Within ML-r²SCAN, ErAl$_4$Fe$_2$C$_2$ (P4/mmm) is found to have a plasma frequency ω$_p$ of 2.3 eV. Sr$_3$Fe$_2$RhO$_9$ (P$\bar{3}$m1) was studied in ML-r2SCAN+U, where its plasma frequency ω$_p$ equals 1.4 eV.